Neural-network predictions for real and hypothetical materials (not simulated directly).

* β-Ga₂O₃ (001) contacted by ScIn₃: ML-r2SCAN with HSE06 band edges (remark: this method failed a lab check) n-SBH -0.07 eV
* Ge (110) contacted by Cr₃Ga: ML-r2SCAN with HSE06 band edges (remark: this method failed a lab check) n-SBH 0.50 eV
* Ge (100) contacted by Mo₃Ga: ML-r2SCAN with HSE06 band edges (remark: this method failed a lab check) n-SBH 0.57 eV
* V2H on O-terminated diamond(110): ML-r2SCAN with HSE06 band edges (remark: this method failed a lab check) n-SBH 3.14 eV